amorphous As87Sc13 oxynitride with 22% N by an ML model of a learned potential → density 3.98 g/cm³